Predictions of a model fitted to DFT for possibly hypothetical materials:

According to ML-r2SCAN+rVV10, the (14-50) surface of LiCu3S3 (space group R-3) has an E_vac − EF of 5.43 eV.
According to ML-DFT (r2SCAN), the (011) surface of KSm(CO3)F2 (space group Fddd) (remark: 4f levels left out) has an ionization potential (IP) of 5.92 eV.
At the ML-r2SCAN with HSE06 band edges level, a S_{F} center in CdAu₂F₈ (space group P2₁/c) (Δμ at the growth limit of lowest defect ΔHf) (remark: further charges may be stable) shows a formation energy for EF in the middle of the band gap of 5.43 eV.
According to ML-DFT (r2SCAN), YSc₂GeB (space group Pm) has a G-modulus of 60 GPa.
According to ML-r2SCAN with HSE06 band edges, a Seᵢ center in Cs₂Co₂Si₂BPSe₁₁ (space group P4₂nm) (Δμ at the growth limit of lowest defect ΔHf) (remark: further charges may be stable) has a formation energy for EF in the middle of the band gap of 0.84 eV.
According to ML-DFT (r2SCAN), MgIn on Ge(111) has an interfacial energy of 0.40 J/m².
According to ML-DFT (r2SCAN), Na₂Ag₃Zn₂AlF₁₂ (space group P-1) has an estimated bandgap of 2.24 eV.
According to ML-DFT (r2SCAN), Ga₄Ti₃O₁₂ (space group F-43m) has an E_form of -2.59 eV atom⁻¹.
According to ML-r2SCAN+rVV10, amorphous Ga81Se11Si8 oxide (remark: a learned potential made the glass) has a formation energy of -2.04 eV atom⁻¹.
At the ML-r2SCAN+rVV10 level, Im-3m Nb(100) on Pnma IrSi(101) (remark: this method failed a lab check) shows a separation work of 4.48 J/m².
At the ML-HSE06 with spin–orbit coupling level, the interface of GaAs with Si₀.₃₇₅Ge₀.₅₉₃₇₅Sn₀.₀₃₁₂₅, pseudomorphic on Si(001) (remark: this method failed a lab check) shows a CBO (Si₀.₃₇₅Ge₀.₅₉₃₇₅Sn₀.₀₃₁₂₅ − GaAs) of -0.17 eV.
At the ML-hybrid DFT (HSE06) level, RaAu₂S₂ (space group I4₁/amd) shows an electronic dielectric constant of 5.58.
At the ML-DFT (r2SCAN) level, glassy Co₃₃Fe₁₄Ni₄₀Ti₁₃ (remark: a learned potential made the glass; the modulus is about 15% above a fully relaxed glass's) shows a Young's modulus of elasticity of 141 GPa.
At the ML model of the study of adsorption in HSE06 (starting from r2SCAN's structures) level, the (010) surface plane of FeAlSi (space group Fdd2) shows a HSE06 ΔE_ads(H) of -0.39 eV.
According to ML-r2SCAN+rVV10, amorphous Hf51Ta42As7 oxide (remark: a learned potential made the glass) has a mass per unit volume of 8.29 g/cc.
According to ML-DFT (r2SCAN), CuCd2InSe4 (space group I-42m) (at 300 K) has a κL (isotopically pure) of 4.7 W/(m K).
At the ML-DFT (r2SCAN) level, Si₀.₅₄B₀.₂₄Ba₀.₁₃Y₀.₀₉O₁.₇₀₅ glass (remark: a learned potential made the glass) shows a DC dielectric constant of 6.52.
According to ML-r2SCAN with HSE06 band edges, EuSi₂/Si(110), with Sc segregation (remark: this method failed a lab check) has a ΦBn of 0.43 eV.
At the ML-r2SCAN+rVV10 with HSE06 band edges level, monolayer MoS₂ contacted by graphite (remark: this method failed a lab check) shows a ΦBn of 0.37 eV.
At the ML-r2SCAN+rVV10 level, Ti₀.₉₂Ta₀.₀₈OxNy glass (N/(N+O) = 0.8) (remark: a learned potential made the glass) shows a formation energy of -1.92 eV atom⁻¹.
At the ML-r2SCAN+rVV10 level, InGaP₂(112) [zincblende (110)]/Zn₃P₂(001) (remark: this method failed a lab check) shows a separation work of 1.21 J/m².
At the ML-DD-RSH-CAM level, C on O's site in Cs3IO5 (space group Cmcm) (remark: further charges may be stable) shows an acceptor ionization energy (0/-1) of 5.17 eV.
According to ML-r2SCAN with HSE06 band edges, an O_{F} center in Cs₂LiAl₃F₁₂ (space group R-3m) (Δμ at the growth limit of lowest defect ΔHf) (remark: further charges may be stable) has a formation energy for EF in the middle of the band gap of 0.97 eV.
According to ML-r2SCAN with HSE06 band edges, a Li_{Ca} center in Ca₃AlN₃ (space group P2₁/c) (remark: further charges may be stable) has an acceptor ionization energy (0/-1) of 0.58 eV.
According to ML-DFT (r2SCAN), Ba₂Sr₂Zn₄IrRh (space group P2₁/m) has a ħω_p of 2.39 eV.
At the ML-r2SCAN with HSE06 band edges level, Nb₃Au₂/GaN(000-1) (remark: this method failed a lab check) shows a ΦBn of 1.02 eV.
According to ML-DFT (PBEsol), Ti₅Si₂C₃ (space group R-3m) has a resistivity ρ at 300 K of 14.9 μΩ cm.
According to ML-r2SCAN with hybrid band edges, a-B₀.₈Lu₀.₂O₁.₅ on top of 4H-SiC (remark: a learned potential made the glass; this method failed a lab check) has a CBO (B₀.₈Lu₀.₂O₁.₅ − 4H-SiC) of 2.45 eV.
According to ML-DFT (r2SCAN), GaAlTeO₆ (space group P312) has an incompressibility of 216 GPa.
At the ML-HSE06 with spin–orbit coupling level, the interface of GaSb with Al₀.₇₅In₀.₂₅As, pseudomorphic on AlP(001) (remark: this method failed a lab check) shows a CBO (In₀.₂₅Al₀.₇₅As − GaSb) of -0.04 eV.
According to ML-DFT (r2SCAN), SrMn2AsN (space group Cmcm) has an incompressibility of 71 GPa.
According to ML-DFT (r2SCAN), Ag2SnOTe2 (space group Cmc21) has an estimated bandgap of 0.00 eV.